Estimates from a network trained on simulations for known or invented materials (not calculations):

With ML-r2SCAN, we obtain for Fe$_{12}$Ni$_4$B$_8$Au$_3$ (#31) a shear modulus of 90 GPa.